ML-r2SCAN meta-GGA gives Mo₉Sr₂BaS₉ (P-42₁m) a ħω_p of 1.50 eV.
ML-r2SCAN meta-GGA gives Zn₂SbIO₇ (Pc) a directionally averaged lattice thermal conductivity κl at room temperature for a monoisotopic composition (Peierls–Boltzmann equation, r2SCAN) of 2.50 W/m·K.
ML-r²SCAN+rVV10 gives BL Cr₂S (remark: this method failed a lab check) a work of adhesion of 0.433 J/m2.
ML-r²SCAN+U gives a neutral O vacancy in CuNi3O6 (Cmmm) (O-rich) a defect formation enthalpy ΔHf of 1.53 eV.
ML-r²SCAN with HSE06's shift gives a-GaTeSe (atomic ratio Ga:Te:Se = 33:43:24) (remark: a learned potential made the glass; this method failed a lab check) an estimated optical band gap Eg from the Tauc plot of 0.98 eV.
ML-r2SCAN meta-GGA predicts that the (001) surface plane of Bi₂CuLa (P4/nmm) has a work function of 4.49 eV.
ML-r²SCAN+rVV10 predicts that a neutral S vacancy in Ba2HgS3 (Pnma) (S-rich) has a defect formation enthalpy ΔHf of 1.95 eV.
ML-r²SCAN+U predicts that LiY2FeO6 (Pmna) has an elastic shear modulus of 73 GPa.
ML-RPBE predicts that the (111) surface plane of Ga₆Pt₅ (I-43d) has a H adsorption energy (RPBE) of -0.14 eV.
ML-r2SCAN meta-GGA predicts that the (10-1) surface plane of RbK₃Ge₂F₁₂ (P-1) (from the bulk band edges) has an IP of 8.06 eV.
ML-GW (G0W0 from r²SCAN) predicts that Al₁₀ZnO₁₆ (R3m) has an estimated band-gap energy of 7.85 eV.
ML-r2SCAN meta-GGA gives the (10-11) surface plane of SnLiS₂ (R-3m) a work function of 4.38 eV.
ML-r2SCAN meta-GGA predicts that a neutral lanthanum vacancy (V_La) in SnLaSe (P4/nmm) (La-rich) has a defect formation enthalpy ΔHf of 5.49 eV.
ML-r2SCAN meta-GGA predicts that NiMo₄V₅ (P4/mmm) has a bulk modulus B0 of 227 GPa.
ML-r2SCAN meta-GGA predicts that paired As-on-V and V-on-As antisites in VO₅As (Pnma) (charge: 0) has a formation energy of a close antisite pair of 1.41 eV.
ML-RPBE predicts that the (110) surface plane of PbTiO₃ (I4/m) has a H adsorption energy (RPBE) of 0.47 eV.